Machine-learning estimates, not calculations

germanium, N substitutional complexed with F at an interstitial site by ML-estimated HSE06 → E_b (N(Ge)¹⁺ + F(i)¹⁻ ⇌ (N(Ge)–F(i))⁰, positive = bound) 1.13 eV
hexagonal boron nitride, Cd at the B position complexed with Li at an interstitial site by surrogate HSE06 → E_b (neutral pair from neutral constituents, positive = bound) 5.43 eV
zinc oxide, Be at the Zn position complexed with Ga at the Zn position by ML-estimated HSE06 → E_b (neutral pair from neutral constituents, positive = bound) -0.01 eV
quartz (silica) in P3221, #154, Li at the Si position complexed with P at the O position by estimated HSE06 → E_b (E_F at the VBM, positive = bound) 8.85 eV
theta-alumina, F at the O position complexed with Ni at the Al position by ML-predicted HSE06 → E_b (neutral pair from neutral constituents, positive = bound) 5.77 eV
hexagonal lanthanum oxide in P-3m1, #164, Ga at the La position complexed with In at the La position by surrogate HSE06 → E_b (Ga(La)¹⁺ + In(La)⁰ ⇌ (Ga(La)–In(La))¹⁺, positive = bound) 0.23 eV
zinc telluride, Co at an interstitial site complexed with Cu at an interstitial site by ML-estimated HSE06 → E_b (Co(i)¹⁺ + Cu(i)¹⁻ ⇌ (Co(i)–Cu(i))⁰, positive = bound) 0.75 eV
gallium nitride, Cu at an interstitial site complexed with Li at an interstitial site by ML-HSE06 → E_b (Cu(i)¹⁻ + Li(i)¹⁺ ⇌ (Cu(i)–Li(i))⁰, positive = bound) 1 eV
monoclinic HfO2 in P21/c, C on O's site next to W on Hf's site by estimated HSE06 → E_b (C(O)⁴⁺ + W(Hf)²⁺ ⇌ (C(O)–W(Hf))⁶⁺, positive = bound) -0.85 eV
monoclinic gallium oxide, N at the O position complexed with F at an interstitial site by ML-HSE06 → E_b (N(O)¹⁺ + F(i)¹⁻ ⇌ (N(O)–F(i))⁰, positive = bound) 1.11 eV
C in Fd-3m, K on C's site next to Pd on C's site by ML-predicted HSE06 → E_b (E_F at the CBM, positive = bound) 0.93 eV
cuprite cuprous oxide, C at the Cu position complexed with Cl at an interstitial site by surrogate HSE06 → E_b (E_F at midgap, positive = bound) 1.64 eV
zircon-type hafnium silicate, Ba at the Hf position complexed with La at the Hf position by ML-predicted HSE06 → E_b (Ba(Hf)⁰ + La(Hf)¹⁻ ⇌ (Ba(Hf)–La(Hf))¹⁻, positive = bound) 0.13 eV
magnesium oxide, Se at the O position complexed with Zn at the Mg position by estimated HSE06 → E_b (Se(O)⁰ + Zn(Mg)⁰ ⇌ (Se(O)–Zn(Mg))⁰, positive = bound) 0.62 eV
4H-SiC in P63mc, interstitial C next to interstitial vanadium (V, which isn't a vacancy) by ML-HSE06 → E_b (E_F at the VBM, positive = bound) -0.49 eV
gallium antimonide, Ga antisite on the Sb site complexed with Nb at the Ga position by ML-HSE06 → E_b (Ga(Sb)¹⁻ + Nb(Ga)⁰ ⇌ (Ga(Sb)–Nb(Ga))¹⁻, positive = bound) 0.36 eV
bixbyite In2O3 in Ia-3, W on In's site next to interstitial Cu by ML-HSE06 → E_b (W(In)³⁺ + Cu(i)¹⁺ ⇌ (W(In)–Cu(i))⁴⁺, positive = bound) -0.92 eV
rutile TiO2 in P42/mnm, Al on Ti's site next to C on O's site by surrogate HSE06 → E_b (Fermi level at the host's own trapped hole's level, positive = bound) 0.78 eV
quartz-type germanium dioxide, Sc at the Ge position complexed with Cr at an interstitial site by surrogate HSE06 → E_b (neutral pair from neutral constituents, positive = bound) 4 eV
CuAu-I ordered In0.5Ga0.5As in P-4m2, #115, Al at the Ga position complexed with Lu at the In position, an ordered alloy by estimated HSE06 → E_b (neutral pair from neutral constituents, positive = bound) -0.05 eV
wurtzite BeO in P63mc, Be on O's site next to Sr on Be's site by surrogate HSE06 → E_b (Be(O)²⁺ + Sr(Be)⁰ ⇌ (Be(O)–Sr(Be))²⁺, positive = bound) 2.96 eV
rhombohedral LaAlO3 in R-3c, Sn on La's site next to interstitial K by ML-estimated HSE06 → E_b (E_F at midgap, positive = bound) 0.21 eV
beta-silicon nitride, Na at the Si position complexed with a vacant N site by ML-predicted HSE06 → E_b (Na(Si)¹⁻ + Va(N)¹⁺ ⇌ (Na(Si)–Va(N))⁰, positive = bound) 3.86 eV
ordered Hf0.5Zr0.5O2 in Pc, #7, Ca at the Zr position complexed with Ga at the Hf position, an ordered alloy by surrogate HSE06 → E_b (neutral pair from neutral constituents, positive = bound) 0.98 eV
zinc-blende InP in F-43m, C on In's site next to O on P's site by ML-predicted HSE06 → E_b (E_F at the CBM, positive = bound) 1.58 eV
silicon, Cl at an interstitial site complexed with Cu at an interstitial site by estimated HSE06 → E_b (Cl(i)¹⁺ + Cu(i)⁰ ⇌ (Cl(i)–Cu(i))¹⁺, positive = bound) 0.51 eV
molybdenite (molybdenum disulfide) in P63/mmc, #194, P at the S position complexed with Cl at an interstitial site by ML-estimated HSE06 → E_b (E_F at the CBM, positive = bound) 0.25 eV
cubic Sc2O3 in Ia-3, Be on Sc's site next to S on O's site by ML-HSE06 → E_b (Be(Sc)¹⁻ + S(O)²⁺ ⇌ (Be(Sc)–S(O))¹⁺, positive = bound) 2.39 eV
monoclinic ZrO2 in P21/c, Fe on Zr's site next to Si on Zr's site by ML-estimated HSE06 → E_b (Fe(Zr)²⁻ + Si(Zr)¹⁻ ⇌ (Fe(Zr)–Si(Zr))³⁻, positive = bound) 0.06 eV
cadmium telluride, P at the Te position complexed with F at an interstitial site by estimated HSE06 → E_b (neutral pair from neutral constituents, positive = bound) 1.09 eV
gallium arsenide, Cu at the Ga position complexed with N at an interstitial site by estimated HSE06 → E_b (Cu(Ga)²⁻ + N(i)⁰ ⇌ (Cu(Ga)–N(i))²⁻, positive = bound) 0.31 eV
rutile tin dioxide, Fe at the Sn position complexed with Se at the O position by ML-HSE06 → E_b (E_F at the CBM, positive = bound) 0.38 eV